Estimated by a model fitted to DFT

Crystal & Method & Remark & Work of separation [J/m²] \\
\hline
RuO$_{2}$ (110) deposited on PbTe (100) & surrogate r²SCAN+rVV10 & this method failed a lab check: work of separation & 0.91 \\
ThIr$_{5}$ (10$\bar{1}$0) deposited on Sr$_{4}$P$_{2}$O (110) & surrogate r²SCAN+rVV10 & this method failed a lab check: work of separation & 2.08 \\
Mo$_{5}$Ge$_{3}$ (100) deposited on In (001) & surrogate r²SCAN+rVV10 & - & 1.82 \\
Im-3m K(110) on Cmcm ScGe2(001) & surrogate r²SCAN+rVV10 & - & 0.87 \\
Hf$_{5}$Si$_{3}$ (10$\bar{1}$0) deposited on MgSc$_{2}$S$_{4}$ (110) & surrogate r²SCAN+rVV10 & this method failed a lab check: work of separation & 2.23 \\
CoAl (110) deposited on MoC (10$\bar{1}$0) & surrogate r²SCAN+rVV10 & - & 4.61 \\
Pd$_{5}$B$_{2}$ (100) deposited on Pd$_{4}$S (110) & surrogate r²SCAN+rVV10 & - & 3.41 \\
Sb(0001) on Sn-ended Zr2SnC(0001) (211 MAX structure) & surrogate r²SCAN+rVV10 & this method has passed no lab check, and failed one on pairs that react & 0.81 \\
SrZnO$_{2}$ (101) deposited on PbTe (100) & surrogate r²SCAN+rVV10 & - & 0.63 \\
Cu$_{3}$TaTe$_{4}$ (100) deposited on LiZnP (110) & surrogate r²SCAN+rVV10 & - & 0.67 \\
FeAs$_{2}$ (001) deposited on Cu$_{2}$ZnSiTe$_{4}$ (103) & surrogate r²SCAN+rVV10 & - & 1.09 \\
Pm-3n Mo3Ge(110) on Pm-3m HoHg(110) & surrogate r²SCAN+rVV10 & - & 3.32 \\
Mg$_{2}$Sn (110) deposited on RuSi (100) & surrogate r²SCAN+rVV10 & - & 2.03 \\
C2/m NbTe2(20-1) on P21/m TaS3(10-1) & surrogate r²SCAN+rVV10 & - & 0.27 \\
Cmcm YGe(001) on Pm-3m BaSnO3(110) & surrogate r²SCAN+rVV10 & this method failed a lab check: work of separation & 2.13 \\
P-3m1 Ag2F(10-10) on Im-3m Nb(100) & surrogate r²SCAN+rVV10 & - & 3.32 \\
ScPd$_{3}$ (100) deposited on CrSb (10$\bar{1}$0) & surrogate r²SCAN+rVV10 & - & 2.33 \\
PrB$_{6}$ (111) deposited on Pd$_{2}$Ge (11$\bar{2}$1) & surrogate r²SCAN+rVV10 & - & 1.87 \\
NbPd$_{3}$ (001) deposited on PbClF (001) & surrogate r²SCAN+rVV10 & this method failed a lab check: work of separation & 1.4 \\
Ni$_{2}$B (211) deposited on Pt$_{3}$Ge (211) & surrogate r²SCAN+rVV10 & - & 3.7 \\
Fm-3m SnTe(100) on R-3m YOF(0001) & surrogate r²SCAN+rVV10 & - & 0.28 \\
Re (0001) deposited on scheelite-structured LiYF$_{4}$ (112) & surrogate r²SCAN+rVV10 & this method failed a lab check: a work of adhesion's change between two substrates & 0.6 \\
Nb$_{3}$Al$_{2}$C (100) deposited on Be (10$\bar{1}$0) & surrogate r²SCAN+rVV10 & - & 3.54 \\
SrS$_{2}$ (112) deposited on ThCl$_{4}$ (001) & surrogate r²SCAN+rVV10 & - & 0.53 \\
C2/m TaAs2(20-1) on Im-3m Mo(110) & surrogate r²SCAN+rVV10 & - & 3.64 \\
Nb$_{3}$Pt (100) deposited on LaN (100) & surrogate r²SCAN+rVV10 & this method failed a lab check: work of separation & 2.54 \\
I4/mcm CuAl2(110) on Pm-3m AuZn(110) & surrogate r²SCAN+rVV10 & - & 2.32 \\
Pm-3m ScAl3(110) on F-43m AlAs(100) & surrogate r²SCAN+rVV10 & this method failed a lab check: work of separation & 1.95 \\
Mo$_{3}$Te$_{4}$ (11$\bar{2}$0) deposited on Cu$_{2}$HgSiTe$_{4}$ (103) & surrogate r²SCAN+rVV10 & this method failed a lab check: work of separation & 0.63 \\
P4/mbm Hf3Ge2(110) on P63/m Ti3Se4(10-10) & surrogate r²SCAN+rVV10 & - & 2.64 \\
PtGe$_{2}$ (101) deposited on BaHfN$_{2}$ (001) & surrogate r²SCAN+rVV10 & this method failed a lab check: work of separation & 0.98 \\
P213 RhSi(110) on P-3m1 Co2AlSi2(11-20) & surrogate r²SCAN+rVV10 & - & 3.34 \\